Rough figures, taken from calculations and perturbed at random

Crystal, Symmetry, System, Theory, Binding energy of the complex (positive = bound) for (C_N-F_N)⁻¹ formed from C_N⁻¹ + F_N⁰ [eV]
wurtzite GaN, P63mc, C on N's site next to F on N's site, approximate HSE06, 0.13